ML estimates for real and hypothetical materials:

Calculations on Hg0.5Zn0.5Se0.5Te0.5/AlGaSb (25% Al) grown on InAs(001) with ML-HSE06 + SOC yield a predicted band gap E_g of the first layer of 0.63 eV.
Calculations on In0.4375Ga0.5625As/In0.0625Al0.875Ga0.0625As0.8125Sb0.1875 on InP(001) with ML-HSE06 + SOC yield a predicted band gap E_g of the first layer of 0.63 eV.
Calculations on In0.25Al0.125Ga0.625As/Al0.75Ga0.25As0.6875Sb0.3125 grown on GaAs(001) with ML-HSE06 + SOC yield a predicted band gap E_g of the first layer of 1.16 eV.
Calculations on Zn0.5Cd0.5Se0.9375Te0.0625/GaAsSb (93.75% Sb) grown on InAs(001) with ML-HSE06 + SOC yield a predicted band gap E_g of the first layer of 1.42 eV.
With ML-HSE06 + SOC, we obtain for In0.75Al0.25As0.3125P0.125Sb0.5625/HgMgTe (31.25% Hg) grown on MgS0.1875Te0.8125(110) a predicted band gap E_g of the first layer of 0.319 eV.
With ML-HSE06 + SOC, we obtain for ZnSe/In0.125Ga0.875P on Si(001) a predicted band gap E_g of the first layer of 2.12 eV.
Calculations on GeSn (12.5% Sn)/InGaP (43.75% In) grown on Si0.25Ge0.75(001) with ML-HSE06 + SOC yield a predicted band gap E_g of the first layer of 0.324 eV.
Calculations on InGaAs (18.75% In)/InAs grown on GaSb(001) with ML-HSE06 + SOC yield a predicted band gap E_g of the first layer of 0.237 eV.
With ML-HSE06 + SOC, we obtain for GaAs/Hg0.4375Mg0.5625Se on Ge(110) a predicted band gap E_g of the first layer of 1.29 eV.
Calculations on InAlAs (43.75% In)/InGaP (81.25% In) grown on InP(001) with ML-HSE06 + SOC yield a predicted band gap E_g of the first layer of 1.53 eV.
Calculations on Al0.9375Ga0.0625As/InP on GaP(001) with ML-HSE06 + SOC yield a predicted band gap E_g of the first layer of 1.60 eV.
With ML-HSE06 + SOC, we obtain for In0.1875Al0.8125As0.9375P0.0625/Al0.75Ga0.25As0.625P0.375 grown on GaAs(001) a predicted band gap E_g of the first layer of 1.85 eV.
Calculations on AlGaSb (25% Al)/In0.4375Al0.5625P0.4375Sb0.5625 grown on GaSb(001) with ML-HSE06 + SOC yield a predicted band gap E_g of the first layer of 0.89 eV.
Calculations on AlGaSb (12.5% Al)/InAlSb (25% In) grown on InP(001) with ML-HSE06 + SOC yield a predicted band gap E_g of the first layer of 0.75 eV.
Calculations on SiGe (75% Ge)/Zn0.3125Cd0.25Mg0.4375S grown on Zn0.4375Mg0.5625S0.6875Te0.3125(110) with ML-HSE06 + SOC yield a predicted band gap E_g of the first layer of 0.525 eV.
Calculations on Si0.65625Ge0.21875Sn0.125/SiGe (28.125% Ge) grown on Ge(110) with ML-HSE06 + SOC yield a predicted band gap E_g of the first layer of 0.81 eV.
With ML-HSE06 + SOC, we obtain for In0.5Ga0.5As/GaP on InP(001) a predicted band gap E_g of the first layer of 0.66 eV.
Calculations on GaSb/Hg0.0625Zn0.9375Te on In0.3125Ga0.6875Sb(001) with ML-HSE06 + SOC yield a predicted band gap E_g of the first layer of 0.368 eV.
With ML-HSE06 + SOC, we obtain for AlGaN (81.25% Al)/MgZnO (12.5% Mg) grown on GaN(10−10) a predicted band gap E_g of the first layer of 4.12 eV.
With ML-HSE06 + SOC, we obtain for MgSeTe (37.5% Te)/In0.6875Al0.3125As0.5Sb0.5 grown on ZnTe(001) a predicted band gap E_g of the first layer of 2.83 eV.
Calculations on AlP/In0.875Ga0.125As0.375P0.625 grown on ZnSe(001) with ML-HSE06 + SOC yield a predicted band gap E_g of the first layer of 1.89 eV.
With ML-HSE06 + SOC, we obtain for In0.5Ga0.5As0.0625Sb0.9375/InAlAs (81.25% In) grown on InP(001) a predicted band gap E_g of the first layer of 0.282 eV.
Calculations on In0.6875Ga0.3125As0.6875Sb0.3125/AlAs0.375Sb0.625 on Hg0.25Mg0.75Se(001) with ML-HSE06 + SOC yield a predicted band gap E_g of the first layer of 0.195 eV.
Calculations on In0.75Ga0.25As/Al0.9375Ga0.0625As on InP(001) with ML-HSE06 + SOC yield a predicted band gap E_g of the first layer of 0.445 eV.